Estimates from a network trained on simulations (not first-principles results).

MgSn₃S₄ (Pm) by ML-r2SCAN+rVV10 and r2SCAN => hydrostatic piezoelectric strain coefficient (magnitude) 12.33 pC/N
AgCdAlS₃ (Cm) by ML-DFT (r2SCAN) => hydrostatic piezoelectric strain coefficient (magnitude) 0.63 pC/N
LiSr₂US₅ (I4mm) by ML-DFT (r2SCAN) => hydrostatic piezoelectric strain coefficient (magnitude) 3.69 pC/N
ordered ZnTe₀.₈₇₅S₀.₁₂₅ (F4̄3m) by ML-DFT (r2SCAN) => hydrostatic piezoelectric strain coefficient (magnitude) 0.09 pC/N
InWMoO₆ (Cc) by ML-r2SCAN+U and HSE06 => hydrostatic piezoelectric strain coefficient (magnitude) 2.50 pC/N
Ti₂O₂F₃ (Cc) by ML-r2SCAN+U and HSE06 => hydrostatic piezoelectric strain coefficient (magnitude) 2.38 pC/N
KYGeS₄ (P2₁) by ML-DFT (r2SCAN) => hydrostatic piezoelectric strain coefficient (magnitude) 3.48 pC/N
Y₂Nb₄Cr₃O₂₂ (P6₃cm) by ML-DFT (r2SCAN) => hydrostatic piezoelectric strain coefficient (magnitude) 2.50 pC/N
MgZnIn₂Se₂SO₂ (I4̄m2) by ML-r2SCAN+rVV10 and r2SCAN => hydrostatic piezoelectric strain coefficient (magnitude) 0.52 pC/N
Bi₃OsF₈ (P1) by ML-PBEsol+U => hydrostatic piezoelectric strain coefficient (magnitude) 25.67 pC/N
CsAcSiS₄ (P2₁) by ML-DFT (r2SCAN) => hydrostatic piezoelectric strain coefficient (magnitude) 5.87 pC/N
YScSe₃ (I4cm) by ML-DFT (r2SCAN) => hydrostatic piezoelectric strain coefficient (magnitude) 2.21 pC/N
RaAg₂TiS₄ (I4̄2m) by ML-DFT (r2SCAN) => hydrostatic piezoelectric strain coefficient (magnitude) 0.00 pC/N
CaNiTi₂O₆ (P3m1) by ML-DFT (r2SCAN) => hydrostatic piezoelectric strain coefficient (magnitude) 6.95 pC/N
LiTl3Fe2S8 (P63mc) by ML-DFT (r2SCAN) => hydrostatic piezoelectric strain coefficient (magnitude) 2.88 pC/N
ZnSb₂S₂Se₂ (C2) by ML-r2SCAN+rVV10 and r2SCAN => hydrostatic piezoelectric strain coefficient (magnitude) 12.01 pC/N